| compound | symmetry | functional | remark | result |
|---|---|---|---|---|
| AlZn3Sb3 | P2/m | ML-r2SCAN+rVV10 | - | bulk elastic modulus 53 GPa |
| cubic KCl(100) on a tetragonal BaHI(001) substrate | - | ML-r2SCAN+rVV10 | this method failed a lab check | interfacial work of separation 0.2 J m-2 |
| Ti3Sn on top of SiO2 | - | ML-r2SCAN | a learned potential made the glass; this method failed a lab check | effective work function 4.1 eV |
| LaLi6As3(01-12) slab | R3m | ML-r2SCAN | - | specific surface energy 0.6 J m-2 |
| In31Sc4HfSb35 | I-43d | ML-r2SCAN+rVV10 | without LO-TO splitting | highest Γ-point phonon frequency 215 cm^-1 |
| W3Ni2CaBa6O18 | I4/mmm | ML-r2SCAN | - | estimated band gap 2.5 eV |
| inverse perovskite TlCa3N(110) slab | - | ML-r2SCAN | - | electron work function 2.5 eV |
| amorphous Si54Ca46 oxynitride with 31% N | - | ML-r2SCAN+rVV10 | a learned potential made the glass | dens. 2.9 g/cc |